# Neural-network predictions

Calculations on β-Al0.75In0.5Ga0.75O3/β-Al0.25Ga1.75O3 on β-Al1.25Ga0.75O3(001) with an ML model of a dielectric-dependent hybrid + spin-orbit coupling (remark: this method failed a lab check) yield a valence band step from β-Al0.25Ga1.75O3 to β-Al0.75In0.5Ga0.75O3 of 0.21 eV.

Calculations on the interface of LaAl0.5In0.5O3 with Ba0.5Sr0.5Hf0.25Ti0.75O3, strained to NaTaO3 (001) with an ML model of a dielectric-dependent hybrid + spin-orbit coupling (remark: this method failed a lab check) yield a valence band step from Ba0.5Sr0.5Hf0.25Ti0.75O3 to LaAl0.5In0.5O3 of -0.15 eV.

With an ML model of a dielectric-dependent hybrid + spin-orbit coupling, we obtain for the interface of PbHfO3 with SrHfO3, strained to SrHf0.75Sn0.25O3 (001) (remark: this method failed a lab check) a valence band step from SrHfO3 to PbHfO3 of 1.26 eV.

With an ML model of a dielectric-dependent hybrid + spin-orbit coupling, we obtain for β-Al1.25In0.25Ga0.5O3/β-Al0.75Ga1.25O3 on β-Al0.5Ga1.5O3(010) (remark: this method failed a lab check) a valence band step from β-Al0.75Ga1.25O3 to β-Al1.25In0.25Ga0.5O3 of -0.16 eV.

Calculations on LaAl0.5In0.5O3/Sr0.5Pb0.5TiO3 on SrTiO3(001) with an ML model of a dielectric-dependent hybrid + spin-orbit coupling (remark: this method failed a lab check) yield a valence band step from Sr0.5Pb0.5TiO3 to LaAl0.5In0.5O3 of -1.21 eV.

With an ML model of a dielectric-dependent hybrid + spin-orbit coupling, we obtain for the interface of YGaO3 with KTa0.5Sb0.5O3, strained to PrScO3 (001) (remark: this method failed a lab check) a valence band step from KTa0.5Sb0.5O3 to YGaO3 of 0.23 eV.

With an ML model of a dielectric-dependent hybrid + spin-orbit coupling, we obtain for the interface of β-Al0.75In0.5Ga0.75O3 with β-Al1.5In0.5O3, strained to β-Al0.5In0.5GaO3 (−201) (remark: this method failed a lab check) a valence band step from β-Al1.5In0.5O3 to β-Al0.75In0.5Ga0.75O3 of 0.36 eV.

With an ML model of a dielectric-dependent hybrid + spin-orbit coupling, we obtain for the interface of BaZrO3 with YLuO3, strained to PbHf0.25Sn0.75O3 (001) (remark: this method failed a lab check) a valence band step from YLuO3 to BaZrO3 of -0.82 eV.

Calculations on the interface of β-AlIn0.25Ga0.75O3 with β-AlIn0.5Ga0.5O3, strained to β-Al0.5In0.5GaO3 (−201) with an ML model of a dielectric-dependent hybrid + spin-orbit coupling (remark: this method failed a lab check) yield a valence band step from β-AlIn0.5Ga0.5O3 to β-AlIn0.25Ga0.75O3 of -0.18 eV.

With an ML model of a dielectric-dependent hybrid + spin-orbit coupling, we obtain for YInO3/PbHf0.25Ti0.75O3 on SrTiO3(001) (remark: this method failed a lab check) a valence band step from PbHf0.25Ti0.75O3 to YInO3 of -0.87 eV.

Calculations on the interface of SrHfO3 with K0.5Na0.5Ta0.25Nb0.75O3, strained to PbSn0.75Ti0.25O3 (001) with an ML model of a dielectric-dependent hybrid + spin-orbit coupling (remark: this method failed a lab check) yield a valence band step from K0.5Na0.5Ta0.25Nb0.75O3 to SrHfO3 of -0.55 eV.

Calculations on the interface of KTaO3 with CaZr0.75Sn0.25O3, strained to KTaO3 (001) with an ML model of a dielectric-dependent hybrid + spin-orbit coupling (remark: this method failed a lab check) yield a valence band step from CaZr0.75Sn0.25O3 to KTaO3 of 0.36 eV.